Estimated by a model fitted to DFT

Compound & Method & Remark & Work of separation [J/m^2] \\
\hline
Al3Sc(111) on ZnWO4(010) (wolframite structure) & ML-predicted r2SCAN+rVV10 & this method failed a lab check: a work of adhesion's change between two substrates & 1.28 \\
Fd-3m LaRh2(110)/Fm-3m Rb2S(110) interface & ML-predicted r2SCAN+rVV10 & this method failed a lab check: work of separation & 1.09 \\
Fm-3m BaO(100)/Fm-3m SrO(100) interface & ML-predicted r2SCAN+rVV10 & - & 0.55 \\
Fm-3m Ir(100) on Pnma ZrGe(110) & ML-predicted r2SCAN+rVV10 & - & 4.69 \\
Fm-3m Pd(111)/F-43m BeTe(110) interface & ML-predicted r2SCAN+rVV10 & this method failed a lab check: work of separation & 1.89 \\
Pmmn CuTe(001)/P4/mbm Ta3B2(100) interface & ML-predicted r2SCAN+rVV10 & - & 1.79 \\
SrMoO4(001)–Ba(110) interface & ML-predicted r2SCAN+rVV10 & this method failed a lab check: a work of adhesion's change between two substrates & 0.76 \\
Fm-3m Co2MnAl(111)/P63/mcm Sc5Si3(0001) interface & ML-predicted r2SCAN+rVV10 & - & 3.71 \\
Pm-3m FeRh(110)/C2/m BiSe2(100) interface & ML-predicted r2SCAN+rVV10 & this method failed a lab check: work of separation & 2.28 \\
Pnnm CaCl2(010)/R-3m BaGeF6(10-10) interface & ML-predicted r2SCAN+rVV10 & - & 0.33 \\
I4/mmm Bi2O2Te(101) on Fd-3m Ge(111) & ML-predicted r2SCAN+rVV10 & - & 1.06 \\
Cmcm ScGe(010)/Pa-3 SrN2O6(100) interface & ML-predicted r2SCAN+rVV10 & this method failed a lab check: work of separation & 2.76 \\
Pnma ZrGe(110)/P63/mmc PtSn(10-10) interface & ML-predicted r2SCAN+rVV10 & - & 2.08 \\
Fdd2 Ba3P4(110)/R-3m RbLaO2(0001) interface & ML-predicted r2SCAN+rVV10 & - & 0.58 \\
Pm-3m YbIn(100)/Pm-3m YAg(111) interface & ML-predicted r2SCAN+rVV10 & - & 2.54 \\
Cmcm SrSn(010)/C2/c Ba2ZnO3(001) interface & ML-predicted r2SCAN+rVV10 & this method failed a lab check: work of separation & 1.02 \\
Cmcm LaRh(001)/Pnnm Pd2B(101) interface & ML-predicted r2SCAN+rVV10 & - & 3.03 \\
B-terminated Ta2B(001)–Pb(111) interface & ML-predicted r2SCAN+rVV10 & this method has passed no lab check, and failed one on pairs that react & 1.76 \\
Pm-3m YbIn(110)/Cmcm ZrGe2(001) interface & ML-predicted r2SCAN+rVV10 & - & 2.06 \\
Cmcm Hf3AlN(010)/Fm-3m NbN(100) interface & ML-predicted r2SCAN+rVV10 & - & 3.36 \\
Pm-3m Ni3Ge(111)/Fm-3m Ag(100) interface & ML-predicted r2SCAN+rVV10 & - & 2.5 \\
α-cristobalite-type SiO2(111)–Ca(111) interface & ML-predicted r2SCAN+rVV10 & this method failed a lab check: a work of adhesion's change between two substrates & 1.81 \\
P63/mmc NiAs(10-10)/Fddd RuAl2(001) interface & ML-predicted r2SCAN+rVV10 & this method failed a lab check: work of separation & 2.05 \\
Pm-3m BaMoO3(100) on Fm-3m Au(111) & ML-predicted r2SCAN+rVV10 & - & 1.53 \\
Cmcm Y3Ge4(001)/Pm-3m ScRh3(100) interface & ML-predicted r2SCAN+rVV10 & - & 3.85 \\
P63/mmc Ta2AlC(0001)/C2/m NbTe2(20-1) interface & ML-predicted r2SCAN+rVV10 & - & 2.04 \\
Pm-3m LuMg(110)/R-3m CsICl2(10-11) interface & ML-predicted r2SCAN+rVV10 & this method failed a lab check: work of separation & 2.52 \\
P63/mmc Mg(0001)/Pmmn Cu3Al(001) interface & ML-predicted r2SCAN+rVV10 & - & 2.11 \\
Fm-3m HfC(100)/Pmc21 AlGaN2(010) [wurtzite (10-10)] interface & ML-predicted r2SCAN+rVV10 & this method failed a lab check: work of separation & 1.71 \\
rutile-type GeO2(101)–Pt(001) interface & ML-predicted r2SCAN+rVV10 & this method failed a lab check: a work of adhesion's change between two substrates & 1.68 \\
P63/mmc Zr2InN(0001)/I-42d CuAlTe2(103) interface & ML-predicted r2SCAN+rVV10 & this method failed a lab check: work of separation & 2.37 \\
R-3m PtCoO2(01-12)/Pm-3m SmRh(110) interface & ML-predicted r2SCAN+rVV10 & - & 3.08 \\